Estimates, from a fitted model

# ML-estimated enthalpy of formation [eV/atom]; ML-estimated Debye temperature [K]; ML-estimated modulus of elasticity [gigapascals]; ML-estimated shear modulus G [gigapascals]; ML-estimated coefficient of thermal conductivity [W/(m K)]
Er0.94Ba0.06Br2.87: -2.19 141 23.6 9.2 0.84
indium(III) hydride: 0.33 230 28.9 11.9 4.84
gold trisulfide: 0.00 165 37.0 14.3 3.08
SiGe3O8: -2.26 429 88 36.4 7.3
HfAl0.4Zn2.6: -0.33 313 152 59 28.2
Al7C3: -0.16 748 221 92 18.0
ScBr3O4F10: -1.48 204 21.9 8.7 0.97
PbPt2: -0.19 186 119 42.2 14.0